Estimates, from a fitted model

The ML-estimated fundamental band gap characteristic of KTiBiSe3 is 0.89 eV.

RT ML-estimated zero-frequency dielectric constant of HfSr2PtO6: 17.3

Here, Cs0.25Rb0.75F (Fm-3m) has an ML-estimated bandgap of 9.67 eV.

LaTlSe2 possesses an ML-estimated atomic volume of 31.6 Å³/atom.

The room-temperature ML-estimated elastic constant C12 for LiSn2F9 is approximately 6.2 GPa.

"KZnSBrO4","ML-estimated ε_0","6.0"

Product: Cd0.81Mn0.19Se (space group P63mc)
ML-estimated a lattice parameter: 4.68 Angstrom

RT ML-estimated band gap of C6Br4N2: 2.7 electron-volts

The room-temperature ML-estimated C33 of PrAl0.1Ag0.9Pb is 81 GPa.

Under ambient conditions, K4ZnCl6O12 has an ML-estimated average volume per atom of 16.92 Å³.

<!-- CaNiMo ML-estimated Debye temperature: 291 kelvin -->

Caption: AsC4ClF10 unit cell. ML-estimated enthalpy of formation: -1.42 eV atom⁻¹.

LaFe2H7Pt has an ML-estimated band gap that is 2.1 eV.

Inset: SrAu(ClO3)5; ML-estimated fundamental gap = 4.0 eV.

Typical value at room temperature, ML-estimated high-frequency dielectric constant of K3LaMg3Sb4: 5.6

I-42d CuAl0.24Ga0.76Te2    ML-estimated lattice constant c    13.5 Å